| Formula | Space group | Functional | Result |
|---|---|---|---|
| Tb3Cu3Sb4 | I-43d | ML-hybrid DFT (HSE06) | electronic dielectric constant 21.2 |
| La3(InO3)Te3 | P-1 | ML-DFT (r2SCAN) | electronic dielectric constant 7.81 |
| RbFe7Mo7O24 | P63/m | ML-r2SCAN+U and HSE06 | electronic dielectric constant 5.92 |
| AgMg2GaSe4 | I-42m | ML-hybrid DFT (HSE06) | electronic dielectric constant 5.32 |
| HgWO3F2 | Cmcm | ML-hybrid DFT (HSE06) | electronic dielectric constant 3.35 |
| KLi2BO3 | Pmmn | ML-DFT (r2SCAN) | electronic dielectric constant 2.49 |
| LaCdPO | P4/nmm | ML-DFT (r2SCAN) | electronic dielectric constant 8.3 |
| Bi2Mo4O15 | P21/c | ML-hybrid DFT (HSE06) | electronic dielectric constant 4.67 |
| Y2Be2NiGe2O10 | P21/c | ML-hybrid DFT (HSE06) | electronic dielectric constant 3.50 |
| C17H13BrClNO | P-1 | ML-DFT (r2SCAN) | optical dielectric constant calculated with r2SCAN 3.08 |
| SrBPO | P63mc | ML-DFT (r2SCAN) | electronic dielectric constant 5.53 |
| Rb2PuTa3O12 | R-3m | ML-DFT (r2SCAN) | optical dielectric constant calculated with r2SCAN 5.01 |
| K2Na2ThO4 | R3 | ML-DFT (r2SCAN) | optical dielectric constant calculated with r2SCAN 3.03 |
| ordered CaHf0.5Zr0.4375Ti0.0625O3 | P-1 | ML-DFT (r2SCAN) | electronic dielectric constant 4.22 |
| Hf2Mg3Co8CuP6O32 | P-1 | ML-r2SCAN and r2SCAN+rVV10 | electronic dielectric constant 3.56 |
| NaSmCoWO6 | P21 | ML-hybrid DFT (HSE06) | electronic dielectric constant 4.32 |
| K3Ba4Ti3Nb3S10O9 | Fmm2 | ML-DFT (r2SCAN) | electronic dielectric constant 5.66 |
| BaBe2Sb2 | P1 | ML-HSEsol | electronic dielectric constant 11.3 |
| BeB2Se4 | P21/c | ML-hybrid DFT (HSE06) | electronic dielectric constant 6.25 |
| AgBe2InS4 | Cm | ML-DFT (r2SCAN) | optical dielectric constant calculated with r2SCAN 5.85 |
| K3LaO3 | Pm-3m | ML-DFT (r2SCAN) | optical dielectric constant calculated with r2SCAN 3.14 |
| Fr3MnTlCo3Br12 | Imm2 | ML-r2SCAN+U+rVV10 and HSE06 | electronic dielectric constant 3.61 |
| Tb3SbO7 | Cmcm | ML-DFT (r2SCAN) | electronic dielectric constant 4.00 |
| NiHf2O5 | C2/c | ML-DFT (r2SCAN) | electronic dielectric constant 4.63 |